A machine-learned model estimated all of the following values to approximate the stated functional; they are not calculations or measurements. Some random noise has been added.

Evaluating the segregation energy for one Mg atom in place of a host Ge atom at the interface between Nb5Si3 and Ge(100) (remark: an idealized interface) with ML-estimated r²SCAN gives about -2.11 eV.
In the ML-estimated r²SCAN description of the Na_i defect where Y2In (relaxed from COD 1539401) meets Si(100) (remark: an idealized interface), the segregation energy per dopant atom is about -0.9 eV.
Applied to Pt at an interstitial site at the buried interface of Zr-covered Ge(100) (remark: an idealized interface), ML-estimated r²SCAN gives the energy of segregation (dopant at the optimal interface site minus dopant in the semiconductor) as about -2.7 eV.
The predicted segregation energy (minimum dopant energy over interface sites minus its energy within the semiconductor) for the In_Si substitutional defect at an interface site in the Y0.9Hf0.1O1.55/SiGe3(001) stack (remark: an idealized interface; a learned potential made the glass), using ML-estimated r²SCAN, is 0.3 eV.
The value we adopt for the ML-estimated r²SCAN solute segregation energy (energy with the dopant at its preferred interface site less that with it in the semiconductor) of interstitial Ta at the junction of Mo3Ge and Ge(110) (remark: an idealized interface) is -3.30 eV.
Applied to S at an interstitial site at the interface that Si(110) forms with AuZn (relaxed from COD 1510322) (remark: an idealized interface), ML-estimated r²SCAN gives the interfacial segregation energy (energy at the preferred interface site, taking the semiconductor interior as zero) as -1.6 eV.
If you need the segregation energy for one Mg atom in place of a host Si atom at the buried interface of Y0.6B0.4O1.5-covered Si(100) (remark: an idealized interface; a learned potential made the glass), ML-estimated r²SCAN gives about -1.5 eV.
In the case of the Pd_i defect at the plane of contact between RhSi (FeSi type) and Ge(100) (remark: an idealized interface), the segregation energy per dopant atom from ML-estimated r²SCAN is about -1.59 eV.
The entry for a single Mn interstitial located at the Si(100)/BaSi6 (relaxed from COD 8103027) boundary (remark: an idealized interface) records the ML-estimated r²SCAN interface segregation energy as -0.2 eV.
The ML-estimated r²SCAN number for the best-site segregation energy of interstitial Co at the Pd3Pb/SiGe(100) interface (remark: an idealized interface) is -1.6 eV.
ML-estimated r²SCAN dopant segregation energy for the Bi_Ge substitutional defect at the Ag3Sn/Ge(100) interface (remark: an idealized interface): -1.3 eV.
When one Fe atom in an interstitial position at the interface that Ge(111) forms with Zr5Ge3 (Mn5Si3 type) (remark: an idealized interface) is treated with ML-estimated r²SCAN, the dopant segregation energy (positive if the dopant prefers the semiconductor interior to every interface site) is -2.8 eV.
Here the bulk-to-interface transfer energy (dopant energy at the best interface site minus that in the semiconductor) for Sb substituting for Si at the junction of Lu and Si(111) (remark: an idealized interface) is given by ML-estimated r²SCAN as about -1.3 eV.
System: substitutional S at the Si(111) face beneath a layer of Pd5B2 (remark: an idealized interface); functional: ML-estimated r²SCAN; dopant segregation energy: -1.8 eV.
Here the dopant segregation energy (positive if the dopant prefers the semiconductor interior to every interface site) for a single Au interstitial at the interface of W (bcc) on Si(100) (remark: an idealized interface) is given by ML-estimated r²SCAN as about -2.7 eV.
Turning to one Pt atom in an interstitial position at the interface that Si(100) forms with Hf4CuSi4 (remark: an idealized interface), the ML-estimated r²SCAN dopant segregation energy amounts to about -2.6 eV.
Our ML-estimated r²SCAN estimate of the segregation energy (energy change on moving the dopant from inside the semiconductor to its most stable interface site) for a substitutional N atom at the WSi2/SiGe(100) interface (remark: an idealized interface) is -1.9 eV.
